Calculated results with some random noise added

With approximate HSE06 hybrid DFT, we obtain for migration of the germanium interstitial in cubic calcium fluoride (CaF$_{2}$) in Fm$\bar{3}$m (fluorite-type, neutral) a ΔE$_{m}$ for 3D migration of 0.79 eV.
Calculations on Pd migration by the interstitial mechanism in TiO2 in I41/amd (anatase, charge +2) with approximate HSE06 hybrid DFT yield a ΔE$_{m}$ for 3D migration of 1.34 eV.
Calculations on migration of the hydrogen interstitial in cubic yttrium(III) oxide (Y$_{2}$O$_{3}$) in Ia$\bar{3}$ (bixbyite, +1 charge state) with approximate HSE06 hybrid DFT yield a ΔE$_{m}$ for 3D migration of 0.88 eV.